| Formula | Space group | System | Method | Remark | (+/0) thermodynamic transition level above the valence band edge [eV] |
|---|---|---|---|---|---|
| HfO2 | Fm-3m, #225 | Nb substituting for Hf | ML-HSE | further charges may be stable | 3.6 |
| GaAlO3 | R32, #155 | Se substituting for Ga | ML-r2SCAN with HSE06 band edges | further charges may be stable | 4.8 |